{"compound": "RbEr2Cu3Se5 (rubidium erbium copper selenide)", "space_group": "Cmcm", "method": "ML-HSE06", "remark": "4f levels left out", "predicted band gap [eV]": 2.1}
{"compound": "C14H17IO3(-221) surface", "space_group": "P-1", "method": "ML-r2SCAN+rVV10", "surface energy [J/m²]": 0.1}
{"compound": "Mn4V3Fe9Ag6 intermetallic", "space_group": "Cmmm", "system": "(010)-oriented surface", "method": "ML-r2SCAN", "work function [eV]": 4.1}
{"compound": "I4/mmm OsAl2(001) covered by Pa-3 MgTe2(100)", "method": "ML-r2SCAN+rVV10", "remark": "this method failed a lab check", "work of separation [J/m²]": 1.5}
{"compound": "SrAl2GeSe4", "space_group": "P4/mbm", "method": "ML-r2SCAN+rVV10", "predicted band gap [eV]": 1.0}
{"compound": "SrRh3B (strontium rhodium boride)", "space_group": "Pm-3m", "system": "neutral Rh vacancy (V_Rh), Rh-rich", "method": "ML-r2SCAN", "formation energy [eV]": 0.8}
{"compound": "Cu2CSe3(111) surface", "space_group": "P2", "method": "an ML model of the study of adsorption in HSE06 (starting from r2SCAN's structures)", "adsorption energy of H by HSE06 [eV]": -0.4}
{"compound": "ZrN(100)/ML WSi2N4 junction", "method": "ML-r2SCAN+rVV10", "unrelaxed work of separation [J/m²]": 0.6}